A fitted model's guesses for possibly hypothetical materials (not calculations):

With ML-r2SCAN, we obtain for amorphous Hf67P21Si12 (remark: a learned potential made the glass; the modulus is about 15% above a fully relaxed glass's) a Young's modulus of 147 GPa. Calculations on the (2 1 -1) Fe3W2 surface (space group C2/m) with ML-PBEsol yield an E_vac − EF of 4.8 eV. Calculations on the rock salt-structured KCl (001)/Ru (0001) interface with ML-r²SCAN+rVV10 with HSE06 band edges yield an electron injection barrier of 2.7 eV. With ML-r²SCANh, we obtain for cadmium gallium telluride (space group I-4) an estimated energy band gap of 2.1 eV. Calculations on AgGa on amorphous ZrO2 with ML-r2SCAN (remark: a learned potential made the glass) yield a work per unit area to separate the interface without relaxation of 0.7 J/m². Calculations on bismuth telluride (space group R3m) with ML-HSE06 yield an estimated energy band gap of 0.8 eV. With ML-r²SCAN+rVV10, we obtain for IrMoO5 (space group C2/c) a modulus of rigidity of 44 GPa. Calculations on AsC5FFe2HfNb8 (space group P4/mmm) with ML-r2SCAN yield a ħω_p of 2.9 eV. Calculations on Al2BaP2 (space group P21/c) (absolute temperature 300 K) with ML-r2SCAN yield a lattice thermal conductivity κ_pure of isotopically pure material of 3 W/m-K. With ML-HSE06+SOC, we obtain for the interface of AlAs with In0.625Ga0.375As0.8125P0.1875 grown on InP(001) (remark: this method failed a lab check) a hole barrier from AlAs into In0.625Ga0.375As0.8125P0.1875 of -0.3 eV. With ML-r²SCAN with hybrid band edges, we obtain for WSe2 monolayer covered by a-Ga0.6Si0.4O1.7 (remark: a learned potential made the glass; this method failed a lab check) an electron barrier from WSe2 into Ga0.6Si0.4O1.7 of 0.1 eV. Calculations on a neutral vacant tellurium site (VTe) in Al2SiTe (space group Pna21) (Te-rich) with ML-r²SCAN+rVV10 yield a formation energy of 3.7 eV. Calculations on Ga2O5Ta (space group Pca21) with ML-r2SCAN yield a hole eff. mass of 4 m_e. With ML-r2SCAN, we obtain for amorphous Al61As33Sc6 oxide (remark: a learned potential made the glass) a formation energy per atom of -2.8 eV atom⁻¹. Calculations on a vacant potassium site (VK) in KS2Sb (space group P1) (growth conditions most conducive to defect formation) with ML-r²SCAN with HSE06 band edges (remark: further charges may be stable) yield a defect formation energy at mid-gap of 0.4 eV. Calculations on C8H2Br5N (space group P21/m) with ML-r²SCAN+rVV10 yield an average electron effective mass of 3 m_e. With ML-r²SCAN with HSE06 band edges, we obtain for Pd3Sn on ZnO(000-1) (remark: this method failed a lab check) an electron injection barrier of 0.4 eV. With ML-r2SCAN, we obtain for the (001) surface of Ba2In7Ge (space group P4mm) a specific surface energy of 0.6 J/m². Calculations on amorphous La0.67Al0.14Y0.13P0.06O0.91N0.43 with ML-r²SCAN with HSE06's shift (remark: a learned potential made the glass; this method failed a lab check) yield an estimated optical band gap Eg from the Tauc plot of 3.2 eV. With ML-r²SCAN+rVV10, we obtain for amorphous Te0.83Nb0.17O1.87N0.14 (remark: a learned potential made the glass) a Young's modulus of 49 GPa. Calculations on KLiCa2Mn2V4(PO4)6 (space group P1) with ML-r²SCAN+U yield a formation energy from the elements of -2.7 eV atom⁻¹. Calculations on NiRhScY (space group F-43m) with ML-r2SCAN yield a formation energy from the elements of -0.6 eV atom⁻¹. With ML-r2SCAN, we obtain for RhSi3Th (space group I4mm) a bulk resistivity at room temperature of 31 micro-ohm cm. Calculations on the (1 0 0) sodium nickel oxide surface (space group Cmcm) with ML-r²SCAN+U+rVV10 yield a specific surface energy of 0.8 J/m².